Read every value below as a machine-learned estimate of what the stated method would give, not as a calculation or measurement. Some random noise has been added.

Turning to the Ni_i defect and interstitial Ni side by side in rutile SnO2, the ML-estimated HSE06 pair binding strength (energy by which the neutral pair lies below its separate neutral constituents) amounts to about 0.34 eV.
The ML-estimated r2SCAN+rVV10 data give the relaxed interfacial work of separation for the Ag(001)/wurtzite-type ZnO(10-10) interface with an amount of H equivalent to 0.92 ML (remark: this method failed a lab check: a work of adhesion's change between two substrates) as about 1.0 J/m².
As for one Li atom in an interstitial position at the interface that Si(111) forms with WNi4 (remark: an idealized interface), the segregation energy (energy change on moving the dopant from inside the semiconductor to its most stable interface site) with ML-estimated r2SCAN comes out at -0.50 eV.
Checked the ML-estimated r2SCAN segregation energy (best interface site versus semiconductor bulk, negative values favour pile-up) for an interstitial Ti atom at the boundary between SiGe(001) and a film of Rh2Ge (remark: an idealized interface) and got about -1.88 eV.
Entry for Mo2C(110) (ζ-Fe2N structure) coated with Al(001), with 9.2 O atoms per square nanometre at the boundary (remark: this method has passed no lab check, and failed one on pairs that react): ML-estimated r2SCAN+rVV10 relaxed work of separation = about 2.5 J/m².
Using ML-estimated HSE06, we find that the pairing energy (isolated neutral defects minus neutral pair, positive if bound) for interstitial Fe in the first coordination shell of H occupying one Ge site in germanium is 3.3 eV.
The binding energy (cost of moving the two defects far apart, all species neutral) that ML-estimated HSE06 assigns to tetragonal SrTiO3 containing vanadium substituting for Sr and Ru on the Ti sublattice as nearest neighbours is 3.18 eV.
ML-estimated HSE06 puts the binding energy (neutral pair relative to its separate neutral parts, positive if bound) for the product of a single Li interstitial falling into the Sc vacancy in bixbyite Sc2O3 at 5.8 eV.
Modelling the Zn2MgV cluster in silicon (remark: all defects neutral) with ML-estimated HSE06, one finds that the overall binding energy is 5.4 eV.
What does ML-estimated r2SCAN give for the relaxed separation work of Al(111) on Nb-ended NbB2(0001) (aluminium diboride structure) with Cl at 10.3 atoms per nm² where the two meet (remark: not checked against measurements)? 0.1 J/m2.
The ML-estimated r2SCAN value of the interface segregation energy (referenced to the dopant inside the semiconductor, negative if the best interface site attracts it) for the B_i defect at the interface of Si(001) with an overlayer of ScGe (CrB type) (remark: an idealized interface) is -3.51 eV.
The ML-estimated HSE06 defect-pair binding energy (all species neutral, positive for attraction) for a vacancy left by a missing Ti atom next to an interstitial Cl atom in TiO2 (I41/amd) is about 4.1 eV.
In this work, the relaxed separation energy per unit area for fluorite-type CoSi2(110) covered first with 2.5 atoms of F per square nanometre and then with Sb(0001) (remark: not checked against measurements) at the ML-estimated r2SCAN level is about 0.8 J/m2.
What does ML-estimated HSE06 give for the interstitial-to-cluster binding energy of an interstitial C atom trapped by a dopant-vacancy complex of composition AlV in germanium (remark: all defects neutral)? 4.6 eV.
ML-estimated r2SCAN+rVV10 puts the work of separation (relaxed, with the impurity staying on whichever surface gives the lower energy) for Sb(0001) bonded to W2C(111) (ζ-Fe2N structure) with 9.5e14 atoms/cm² of Mn in between (remark: this method has passed no lab check, and failed one on pairs that react) at about 3.0 J/m².
The segregation energy (best interface site versus semiconductor bulk, negative values favour pile-up) for the Mn_i defect at the interface of Ge(001) with an overlayer of RhSi (remark: an idealized interface), according to ML-estimated r2SCAN, is -2.3 eV.
If you need the work of separation (relaxed separated slabs minus the joined interface, per unit area, with the impurity on its preferred side) for K(110) on Si-ended X1 oxyorthosilicate-type La2SiO5(010) with Cl impurities at 8.1e14 cm⁻² trapped beneath the film (remark: not checked against measurements), ML-estimated r2SCAN gives 0.62 J/m2.
This section concerns Os(0001) bonded to MoN(10-10) (δ-MoN structure) with Ti at 0.75 monolayer coverage in between (remark: this method has passed no lab check, and failed one on pairs that react), whose interfacial work of separation (both surfaces relaxed, impurity retained by the one that binds it more strongly) in ML-estimated r2SCAN+rVV10 is 5.2 J/m².
